Estimates, from a fitted model

For each compound: ML-estimated Vickers hardness H_V [HV]; ML-estimated rigidity modulus [GPa]
Zr₁₁Sb₈ | 549 55
SiAu₅ | 250 22.4
monoclinic HoNaMo₂O₈ (C2/m, no. 12) | 420 31.8
Zn₀.₉₅Ag₁.₉₉Fe₀.₀₅Cu₀.₀₁SnS₄ | 220 18.5
Sc4C4O3 | 1200 70
monoclinic Hf₂GdNiPd₃In₄ (Pm, no. 6) | 505 46.0
scandium monoxide | 1100 108
Mg₀.₉₇₀₈Al₀.₀₂₉₂ | 68 18.5
Ti₀.₈Mo₀.₂C | 3300 203
FeSnP | 691 76
SrSmAgS3 (Pnma) | 230 30.5
AsBiS | 120 23.6
orthorhombic Mn₁.₉Ti₀.₁Ga₀.₉₁₄ (Pbcn, no. 60) | 643 67
hexagonal V₂CS (P6₃/mmc, no. 194) | 772 108
Ni₀.₁₀₀₅Fe₁.₉₀₉₅Mn₀.₀₃Mo₂.₉₈O₈ | 641 55
LiGdV₂H₂O₆ | 732 56
Y₀.₉La₀.₁H₁.₈₈ | 380 53
SrGdAgS₃ | 220 30.7
Sc(MnSi)₂ | 697 84
Li₂EuAs₂ | 320 31.1
Re₀.₆₁Os₀.₃₉ | 800 216
lithium hexaboride | 2800 133
YbAl₆ | 330 43.9
GdSi₁₂ | 757 57
Ti₂Ga₀.₈₉Sn₀.₁₁C | 490 108
Ti₀.₇Zr₀.₃B₂ | 2600 250
Ag3AlF6 | 270 18.6
La3Si8Sr | 560 43.4
EuCoSi | 528 37.0
YMn₂Rh₂ | 450 46.1
Ti0.3Al0.7N | 2500 162
As₀.₂V₀.₈F₅ | 180 9.1